Machine-learning estimates, not calculations

According to surrogate r²SCAN+rVV10, Fd-3m YIr₂(111) on a Pm-3m MgAu(110) substrate has an interfacial work of separation of 2.81 J m-2.
According to surrogate r²SCAN+rVV10, RuAl(110) deposited on orthorhombic perovskite-structured LaInO₃(001) (remark: this method failed a lab check: a work of adhesion's change between two substrates) has an interfacial work of separation of 2.22 J m-2.
According to surrogate r²SCAN+rVV10, Sr(111) on VN(110) (rock salt structure) (remark: this method has passed no lab check, and failed one on pairs that react) has an interfacial work of separation of 2.29 J m-2.
At the surrogate r²SCAN+rVV10 level, P6₃/mmc PdTe(10-10) on a P6₃/mmc MnSb(10-10) substrate shows an interfacial work of separation of 1.6 J m-2.
According to surrogate r²SCAN+rVV10, I4/mcm V₅Si₃(110) on a R3m BaTiO₃(11-20) substrate (remark: this method failed a lab check: work of separation) has an interfacial work of separation of 2.27 J m-2.
According to surrogate r²SCAN+rVV10, V(110) on B-ended MgB2(10−14) (aluminium diboride structure) (remark: this method has passed no lab check, and failed one on pairs that react) has an interfacial work of separation of 3.51 J m-2.
At the surrogate r²SCAN+rVV10 level, Pm-3m LaZn(100) on a Pnma NiGe(011) substrate shows an interfacial work of separation of 2.78 J m-2.
According to surrogate r²SCAN+rVV10, P4/nmm InBi(102) on I-4 Ti3Ge(101) has an interfacial work of separation of 2.12 J m-2.
At the surrogate r²SCAN+rVV10 level, Pm-3m SrZrO₃(110) on a Pnma ThSe₂(100) substrate shows an interfacial work of separation of 1.17 J m-2.
According to surrogate r²SCAN+rVV10, Fm-3m Co₂FeAl(110) on a P-4m2 AlInAs₂(001) [zincblende (100)] substrate (remark: this method failed a lab check: work of separation) has an interfacial work of separation of 1.82 J m-2.
At the surrogate r²SCAN+rVV10 level, P4/mbm Hf3Ge2(110) on Immm Li2PdO2(001) (remark: this method failed a lab check: work of separation) shows an interfacial work of separation of 1.94 J m-2.
According to surrogate r²SCAN+rVV10, Cmcm YSi(010) on P63/mmc NiSb(10-10) has an interfacial work of separation of 1.94 J m-2.